Estimates, from a fitted model

Columns: ML-estimated static relative permittivity; ML-estimated formation enthalpy [eV per atom]; ML-estimated Young's modulus E [GPa]
H2SnGe3O9 (P-3c1) is 9 -1.8 118
KSb1.52Bi0.001O2.479 (Pm-3m) is 11 -1.6 40.7
Hg3Nb3LaO12 is 31 -2.3 111
FeCaP2O7 is 9 -2.7 105
CuBa3O4 is 19 -2.4 91
Zr2K6O7 is 9 -2.5 53
SrMgGeO4 is 8 -2.8 115
TaMg2ScO6 is 17 -3.4 235
Ba3Br2O2 is 12 -2.9 46.7
MgVGa2AgO7 is 10 -2.2 116
V4FeCsO12 is 13 -2.3 70
SrTi0.4Hf0.6O3 is 55 -3.6 250
ErGaO3 is 13 -3.1 224
BaClBr is 8 -2.8 36.4
Be2Mn3F10 is 6.6 -3.2 82
Co2NaO5 (Pmmn) is 10 -1.2 78
KTlO2 is 12 -1.2 92
Tl2Na2C2O3 is 12 -1.0 37.8
TaPrSr2O6 is 29 -3.4 164
Ca2LaSbO6 is 18 -3.0 167
Ca0.17Sr0.83PdO3 (Pnma) is 16 -1.7 175
CdSiF6 is 5.2 -3.1 47.1
Na2PtF6 (sodium hexafluoroplatinate) (R-3) is 5.5 -2.3 40.5
Zn0.9Cd0.1S is 8 -1.0 82